Estimates for ideal, clean interfaces

Within estimated r2SCAN+rVV10, Fm-3m Pd(100) on P4/mbm Nb3Si2(110) is found to have a work per unit area to separate the interface into two free surfaces of 5.1 J m-2.

cubic Ag(111) covered by hexagonal WN(0001) was studied in estimated r2SCAN+rVV10, where its work per unit area to separate the interface into two free surfaces equals 3.5 J m-2.

trigonal Ni2In3(0001) covered by hexagonal Hf2S(10-10) was studied in estimated r2SCAN+rVV10, where its work per unit area to separate the interface into two free surfaces equals 2.1 J m-2.

Within estimated r2SCAN+rVV10, Pm-3n Nb3Pt(100) on R-3m BaGeF6(10-10) (remark: this method failed a lab check: work of separation) is found to have a work per unit area to separate the interface into two free surfaces of 1.2 J m-2.

tetragonal MoSi2(101) covered by cubic Rh(100) was studied in estimated r2SCAN+rVV10, where its work per unit area to separate the interface into two free surfaces equals 5.1 J m-2.

Within estimated r2SCAN+rVV10, the interface between Fe(110) and monazite-type LaPO4(001) (remark: this method failed a lab check: a work of adhesion's change between two substrates) is found to have a reversible work per unit area to separate the interface into two free surfaces of 1 J m-2.

Within estimated r2SCAN+rVV10, tetragonal ZrO2(100) covered by cubic CoSi(110) (remark: this method failed a lab check: work of separation) is found to have a work per unit area to separate the interface into two free surfaces of 1.4 J m-2.

rhombohedral KYS2(10-14) covered by tetragonal Gd2BiO2(103) was studied in estimated r2SCAN+rVV10 (remark: this method failed a lab check: work of separation), where its work per unit area to separate the interface into two free surfaces equals 1 J m-2.

cubic CoAl2O4(100) covered by tetragonal NbGa3(001) was studied in estimated r2SCAN+rVV10 (remark: this method failed a lab check: work of separation), where its work per unit area to separate the interface into two free surfaces equals 1.4 J m-2.

P-43m Cu3NbSe4(100) on Cmc21 Ca3Ti2O7(100) was studied in estimated r2SCAN+rVV10, where its work per unit area to separate the interface into two free surfaces equals 1 J m-2.

cubic Cr3Si(100) covered by cubic Mo3Ge(100) was studied in estimated r2SCAN+rVV10, where its work per unit area to separate the interface into two free surfaces equals 4.4 J m-2.

tetragonal Ta2Si(101) covered by trigonal Ag2F(01-11) was studied in estimated r2SCAN+rVV10, where its work per unit area to separate the interface into two free surfaces equals 2.5 J m-2.

Within estimated r2SCAN+rVV10, the interface between Co(0001) and molybdenum disilicide-type MoSi2(110) (remark: this method has passed no lab check, and failed one on pairs that react) is found to have a reversible work per unit area to separate the interface into two free surfaces of 4.1 J m-2.

Within estimated r2SCAN+rVV10, tetragonal Ta2Si(211) covered by tetragonal MoSi2(101) is found to have a work per unit area to separate the interface into two free surfaces of 3.8 J m-2.

cubic RuSi(100) covered by orthorhombic AuSn4(110) was studied in estimated r2SCAN+rVV10 (remark: this method failed a lab check: work of separation), where its work per unit area to separate the interface into two free surfaces equals 2.3 J m-2.

Within estimated r2SCAN+rVV10, cubic GaN(110) covered by orthorhombic CaSnO3(100) is found to have a work per unit area to separate the interface into two free surfaces of 2 J m-2.

Within estimated r2SCAN+rVV10, trigonal Sb2Te(0001) covered by trigonal Ti2O(0001) is found to have a work per unit area to separate the interface into two free surfaces of 2 J m-2.

Im-3m Ta(110) on I4/mcm Mo5Si3(110) was studied in estimated r2SCAN+rVV10, where its work per unit area to separate the interface into two free surfaces equals 4.6 J m-2.

Within estimated r2SCAN+rVV10, Pnma Ir3Si4(100) on P4/mmm PdHg(110) is found to have a work per unit area to separate the interface into two free surfaces of 2.3 J m-2.

Within estimated r2SCAN+rVV10, cubic Pt(111) covered by cubic ScPd3(100) is found to have a work per unit area to separate the interface into two free surfaces of 4.5 J m-2.

Within estimated r2SCAN+rVV10, rhombohedral Sr2NBr(10-11) covered by orthorhombic BaPd(111) (remark: this method failed a lab check: work of separation) is found to have a work per unit area to separate the interface into two free surfaces of 0.5 J m-2.

Within estimated r2SCAN+rVV10, cubic CaF2(111) covered by orthorhombic NiSi(011) (remark: this method failed a lab check: work of separation) is found to have a work per unit area to separate the interface into two free surfaces of 0.6 J m-2.

cubic LaNi2(100) covered by orthorhombic Ni2Ge(001) was studied in estimated r2SCAN+rVV10, where its work per unit area to separate the interface into two free surfaces equals 3.5 J m-2.

Within estimated r2SCAN+rVV10, cubic NiAl(110) covered by hexagonal VB2(10-12) is found to have a work per unit area to separate the interface into two free surfaces of 3.6 J m-2.

tetragonal Ba2PbO4(001) covered by cubic TbMg(100) was studied in estimated r2SCAN+rVV10 (remark: this method failed a lab check: work of separation), where its work per unit area to separate the interface into two free surfaces equals 3.8 J m-2.

Within estimated r2SCAN+rVV10, cubic Ni(110) covered by cubic YbIn(110) is found to have a work per unit area to separate the interface into two free surfaces of 3 J m-2.

Within estimated r2SCAN+rVV10, P42/mnm RuO2(100) on P4/mmm MnGa(001) is found to have a work per unit area to separate the interface into two free surfaces of 4.1 J m-2.

Within estimated r2SCAN+rVV10, orthorhombic Pt2Ge3(100) covered by tetragonal Sn(100) is found to have a work per unit area to separate the interface into two free surfaces of 2 J m-2.

Within estimated r2SCAN+rVV10, hexagonal Be(0001) covered by hexagonal WB2(0001) is found to have a work per unit area to separate the interface into two free surfaces of 4.9 J m-2.

the interface between CuZn(110) and calcium hexaboride-type YB6(111) was studied in estimated r2SCAN+rVV10 (remark: this method has passed no lab check, and failed one on pairs that react), where its reversible work per unit area to separate the interface into two free surfaces equals 1.8 J m-2.

Pm-3m LaMg(110) on Fd-3m ZrW2(110) was studied in estimated r2SCAN+rVV10, where its work per unit area to separate the interface into two free surfaces equals 3.2 J m-2.

cubic TiNiSn(110) covered by tetragonal NbP(001) was studied in estimated r2SCAN+rVV10 (remark: this method failed a lab check: work of separation), where its work per unit area to separate the interface into two free surfaces equals 3.8 J m-2.